Surrogate-model predictions

alpha-Al2O3, 1NN complex of one Ta atom in place of a host Al atom with Sn on the Al sublattice by ML-estimated HSE06 (remark: shallow levels aren't counted) → +1/0 level below the conduction band minimum 2.78 eV
4H-SiC, complex of F substituting for C and F at a C site by estimated HSE06 → stabilization energy of the pair in F_C(+1) + F_C(+3) → F_C–F_C(+4) 0.11 eV
Y3Al5O12 (space group Ia-3d), Sr_int in charge state +2, garnet by ML-r2SCAN → hopping barrier for long-range diffusion 0.96 eV
bixbyite In2O3, Be on In's site next to interstitial Fe by ML-estimated HSE06 → binding energy (positive if they attract) (Be_In(0) + Fe_i(+2) → Be_In–Fe_i(+2)) 2.07 eV
wurtzite AlN, Ge replacing an Al atom next to a W_Al substitution by ML-HSE06 → binding energy (positive if they attract) (Ge_Al(+1) + W_Al(+2) → Ge_Al–W_Al(+3)) -1.01 eV
CuAu-I ordered InGaAs2, Cd_In-H_i complex, an ordered alloy by surrogate HSE06 → binding energy of the complex formed via Cd_In(-1) + H_i(+1) → Cd_In–H_i(0) 0.64 eV
ZrO2 (space group P21/c), interstitially diffusing Cd in the +2 charge state, monoclinic by surrogate r2SCAN → activation energy for migration 2.38 eV
silicon, Pd on Si's site next to interstitial Mn by surrogate HSE06 → fixed-charge binding energy for Pd_Si(-1) + Mn_i(0) → Pd_Si–Mn_i(-1) 1.43 eV
HfZrO4 (space group Pc), first-neighbour pair formed by Be substituting for Hf and the N_O substitutional defect, an ordered alloy by ML-predicted HSE06 (remark: shallow levels aren't counted) → transition level above valence band (+1/0) 2.51 eV
wurtzite GaN (space group P63mc), P on Ga's site next to a vacancy of N by estimated HSE06 → binding energy (positive if they attract) (between neutral defects) 1.98 eV
α-quartz SiO2 (space group P3221), one C atom in place of a host Si atom immediately neighbouring Zn on the Si sublattice by estimated HSE06 (remark: shallow levels aren't counted) → ε(0/-1) referenced to the valence band edge 1.94 eV
GaP (space group F-43m), Pt on interstitial sites with charge +2, zinc-blende by surrogate r2SCAN → hopping barrier for long-range diffusion 0.89 eV
rutile SnO2 (space group P42/mnm), As on O's site next to C on O's site by ML-HSE06 (remark: shallow levels aren't counted) → +5/+3 charge-state transition energy above the VBM 1.36 eV
cubic diamond (C), Si_C-Fe_i pair by ML-HSE06 → binding energy of the pair in charge state 0 0.38 eV
SiGe, ordered as zinc blende (the real alloy is random), B on the Ge site paired with P replacing a Si atom by surrogate HSE06 → complex binding energy, B_Ge(-1) + P_Si(+1) → B_Ge–P_Si(0) 0.23 eV
polar orthorhombic HfO2, S on the O site beside C in place of one Hf atom by estimated HSE06 → pair binding energy (C_Hf(0) + S_O(+4) → C_Hf–S_O(+4)) 4.14 eV
cubic BN, interstitial Co atom in the +3 charge state by ML-estimated r2SCAN → migration energy 2.99 eV
hafnon, HfSiO4, I_O-Zr_Hf complex by ML-estimated HSE06 (remark: shallow levels aren't counted) → transition level above valence band (+3/+2) 0.57 eV
rutile TiO2, Al on Ti's site next to interstitial Na by ML-HSE06 → binding energy associated with Al_Ti(0) + Na_i(+1) → Al_Ti–Na_i(+1) 0.19 eV
zinc-blende InP, Ga on P's site next to interstitial Cu by estimated HSE06 → binding energy (positive if they attract) (Ga_P(-2) + Cu_i(+1) → Ga_P–Cu_i(-1)) 0.93 eV
wurtzite ZnO, interstitial Be atom with an empty Zn lattice site as its nearest neighbour by surrogate HSE06 (remark: shallow levels aren't counted) → thermodynamic charge transition level (+1/0) from the valence band 0.16 eV
AlAs (space group F-43m), N on As moving with a neighbouring V_As in the +3 charge state, zinc-blende by ML-estimated r2SCAN → migration energy 2.15 eV
rutile GeO2 (space group P42/mnm), Al on Ge's site next to Cu on Ge's site by surrogate HSE06 → binding energy (positive if they attract) (between neutral defects) 0.83 eV
C-type Y2O3, complex of Ag at an Y site and substitutional Hf on the Y sublattice by ML-predicted HSE06 (remark: shallow levels aren't counted) → position of the +2/+1 level above the VBM 0.3 eV
diamond-cubic Ge (space group Fd-3m), Al_Ge-Cr_i pair by ML-HSE06 → defect-pair binding energy for Al_Ge(-1) + Cr_i(+1) → Al_Ge–Cr_i(0) 0.58 eV
rock-salt MgO, extra Ni atom between lattice sites next to the Ti_Mg substitutional defect by ML-HSE06 → binding energy at E_F = the valence band's top -2.28 eV
2H-WS2 (space group P63/mmc), C on S's site next to F on S's site by ML-estimated HSE06 (remark: shallow levels aren't counted) → 0/-1 level relative to the VBM 0.55 eV
zinc-blende gallium antimonide (space group F-43m), vanadium at an interstitial site adjacent to P at the Ga position by estimated HSE → binding energy (positive if they attract) (between neutral defects) 0.83 eV
sphalerite-type CdTe, complex of C in place of one Cd atom and interstitial Co by ML-HSE06 → fixed-charge binding energy for C_Cd(0) + Co_i(+1) → C_Cd–Co_i(+1) 0.57 eV
β-Si3N4 (space group P63/m), Mn on the Si site paired with Sn substituting for Si by ML-estimated HSE06 → energy gain upon Mn_Si(-2) + Sn_Si(-2) → Mn_Si–Sn_Si(-4) -1.36 eV
zircon-type ZrSiO4, Be on Si's site next to Mg on Si's site by surrogate HSE06 → binding energy of the complex formed via Be_Si(-1) + Mg_Si(0) → Be_Si–Mg_Si(-1) 1.33 eV
fluorite CeO2, substitutional Si on the Ce site next to Sc on the Ce sublattice by ML-estimated HSE06 → complex binding energy, Sc_Ce(0) + Si_Ce(+1) → Sc_Ce–Si_Ce(+1) 0.69 eV